Surrogate-model predictions

Formula	Functional	Remark	W_sep [J m-2]
cubic YB₁₂ (110)/hexagonal HfB₂ (10-11) junction	surrogate r2SCAN+rVV10	-	3.84
1T-PtTe₂ (0001)/orthorhombic BaH₂ (001) junction	surrogate r2SCAN+rVV10	this method failed a lab check: work of separation	0.51